Predictions of a model fitted to DFT for known or invented materials (not first-principles results):

At the ML-r2SCAN+rVV10 level, Rb2HgSiTe4 in I-42m shows a predicted band gap of 1.09 eV.
According to ML-DFT (r2SCAN), Hg2MnSnSe3S in Cm has a predicted band gap of 0.19 eV.
At the ML-DFT (r2SCAN) level, La4RhSn in P1 shows a predicted band gap of 0.00 eV.
At the ML-r2SCAN+rVV10 level, SrP2S6 in C2/c shows a predicted band gap of 2.38 eV.
At the ML-r2SCAN+rVV10 level, GeAs6C2S10O5 in C2 shows a predicted band gap of 2.36 eV.
At the ML-DFT (r2SCAN) level, LaTi3Be5Ge3Pd5 in R3m shows a predicted band gap of 0.00 eV.
According to ML-DFT (r2SCAN), La3Tl2Si4Ni3Ir in Fmm2 has a predicted band gap of 0.00 eV.
According to ML-r2SCAN+rVV10, K4MnS4 in P42/nmc has a predicted band gap of 0.08 eV.
According to ML-r2SCANh, CaY2ZrSe6 in C2/m has a predicted band gap of 2.09 eV.
At the ML-DFT (r2SCAN) level, RbLuF4 in P21/m shows a predicted band gap of 6.96 eV.
According to ML-r2SCAN+U, RbCo2F6 in I41/amd has a predicted band gap of 0.00 eV.
According to ML-DFT (r2SCAN), CsBe2F5 in C2/c has a predicted band gap of 7.71 eV.
At the ML-r2SCAN+D4 level, Mg3PaN4 in P2/c shows a predicted band gap of 0.00 eV.
According to ML-DFT (r2SCAN), Mg2PMnC4 in R-3m has a predicted band gap of 0.00 eV.
According to ML-r2SCAN+rVV10, Sc5Ga2Sb2 in Cmce has a predicted band gap of 0.00 eV.
At the ML-DFT (r2SCAN) level, Hf2Ni2Cu in P4/mbm shows a predicted band gap of 0.00 eV.